{"formula": "As2 Cr1 Sn1 Sr1", "sg": "R3m", "xc": "ML-r2SCAN", "bulk resistivity times mean free path along the axis where the product is largest [×10⁻¹⁶ Ω m²]": 82}
{"formula": "Cs2Mg3", "sg": "Immm", "xc": "ML-r2SCAN", "V/N [Å³/atom]": 44.2}